# A fitted model's guesses for known or invented materials (not first-principles results)

compound; space group; theory; predicted band gap [eV]
BiO6PoPuRh; C2; ML-HSE06; 1.19
Ga4Lu2Se13; R3m; ML-HSE06; 1.63
K4N8NpPa3; R-3m; ML-GW (G0W0 from r2SCAN); 1.88
ZrRuI6; P31m; ML-HSE06; 2.29
CsAgCd2Cl6; R3; ML-HSE06; 3.44
BNO2Si; Pca21; ML-HSE06; 7.03
MoO8Ti2Zn; P1; ML-HSE06; 3.51
TlMnScTe3; Cmcm; ML-DD-r2SCANH with spin-orbit coupling; 1.41
Ni2Pd9Pt; P4/mmm; ML-HSE06; 0.00
Ag2ScSn2Y; P3m1; ML-HSE06; 0.00
AsBiS2Sc8Te3; Cmcm; ML-HSE06; 0.00
Fe2O5Sb; I41/amd; ML-HSE06; 0.34
Li3MgMnN3; Ibam; ML-DD-r2SCANH with spin-orbit coupling; 2.22
GdAtBr2; C2/m; ML-HSE06; 3.65
CuLa2S5Y; Pnma; ML-HSE06; 1.63
MgPd3Sr2Te4; P-4m2; ML-HSE06; 0.00
Li2Y2B2TeO10; P21/c; ML-G0W0 with spin-orbit coupling; 6.40
Ag3O4Sb; Pmn21; ML-HSE06; 0.92
MgInAlS4; R3m; ML-GW (G0W0 from r2SCAN); 3.07
O48OsW11Zr6; Cm; ML-HSE06; 2.24
O8Pb5; R-3; ML-HSE06; 2.18
CaK2O6Te2; R-3m; ML-HSE06; 4.91
AcGaO8P2; P-3; ML-HSE06; 7.06
Na16In7AgPd8Pt8; P3m1; ML-HSE06; 0.00